We used a machine-learned model to estimate what the named method would give for every value below; these are not calculations or measurements. Some random noise has been added.

We report the ML-estimated r2SCAN interface segregation energy (lowest-energy interface site minus semiconductor bulk site) for Sb substituting for Si at the interface between CoSi2 (fluorite type) and Si(110) (remark: an idealized interface) as -0.70 eV.
As for Ga on a host lattice site at an interface site in the Zr2Si/Ge(111) stack (remark: an idealized interface), the bulk-to-interface transfer energy (dopant energy at the best interface site minus that in the semiconductor) with ML-estimated r2SCAN comes out at -0.4 eV.
Turning to one Sb atom in place of a host Si atom at the junction of Sn and Si(001) (remark: an idealized interface), the ML-estimated r2SCAN interfacial segregation energy (energy at the preferred interface site, taking the semiconductor interior as zero) amounts to -0.8 eV.
ML-estimated r2SCAN | P occupying one Si site at the interface between amorphous HfSiO4 and Si(001) (remark: an idealized interface; a learned potential made the glass) | segregation energy (energy change on moving the dopant from inside the semiconductor to its most stable interface site) | -1.0 eV
Using ML-estimated r2SCAN, we find that the energy of segregation (dopant at the optimal interface site minus dopant in the semiconductor) for Ti at an interstitial site at an interface site in the PtGe/Si(001) stack (remark: an idealized interface) is -2.0 eV.
[ML-estimated r2SCAN] The dopant segregation energy for a substitutional As atom at the LaGe/Ge(001) interface (remark: an idealized interface) is -1.7 eV.
Question: For an interface between YIn3 (relaxed from COD 1539399) and Ge(111) containing an interstitial vanadium atom (remark: an idealized interface), what is the segregation energy (best interface site versus semiconductor bulk, negative values favour pile-up) in ML-estimated r2SCAN? Answer: -1.5 eV.
